Estimated by a model fitted to DFT

{"compound": "m-HfO2", "system": "Fe-on-Hf substitution directly beside the Fe_Hf substitutional defect", "method": "ML-estimated HSE06", "remark": "shallow levels aren't counted", "transition level above valence band (-1/-2) [eV]": 1.39}
{"compound": "h-BN", "system": "complex of Nb substituting for B and substitutional Sn on the B sublattice", "method": "estimated HSE06", "remark": "shallow levels aren't counted", "ε(+3/+2) referenced to the valence band edge [eV]": 0.78}
{"compound": "beta-Si3N4", "space_group": "P63/m", "system": "first-neighbour pair formed by S at a site normally held by N and one Sr atom in place of a host Si atom", "method": "ML-HSE06", "remark": "shallow levels aren't counted", "0/-1 ionization level above the VBM [eV]": 1.73}
{"compound": "β-Ga2O3", "system": "complex of Fe replacing a Ga atom and a Ni_i interstitial", "method": "surrogate HSE06", "remark": "shallow levels aren't counted", "thermodynamic 0/-1 level above the valence band [eV]": 3.76}
{"compound": "4H-SiC", "space_group": "P63mc", "system": "Au on Si's site next to K on Si's site", "method": "ML-HSE06", "remark": "shallow levels aren't counted", "transition level above valence band (-4/-5) [eV]": 2.91}
{"compound": "Hf0.5Zr0.5O2 in hafnia's polar orthorhombic form, with Hf and Zr in alternate (001) planes", "system": "complex of a Mn_Zr substitution and Sc in place of one Hf atom", "method": "ML-HSE06", "remark": "shallow levels aren't counted", "transition level above valence band (-2/-3) [eV]": 2.98}
{"compound": "θ-Al2O3", "system": "Hf_Al substitution next to an extra, interstitial nitrogen atom", "method": "ML-HSE06", "remark": "shallow levels aren't counted", "transition level above valence band (0/-1) [eV]": 6.14}
{"compound": "monoclinic ZrO2", "space_group": "P21/c", "system": "complex of a F_i interstitial and a Ni atom at an interstitial site", "method": "ML-HSE06", "remark": "shallow levels aren't counted", "transition level for +3/+2 relative to the VBM [eV]": 0.65}
{"compound": "wurtzite AlN", "system": "Ca_Al substitution next to a Sn atom occupying an Al site", "method": "estimated HSE06", "remark": "shallow levels aren't counted", "transition level above valence band (0/-2) [eV]": 4.9}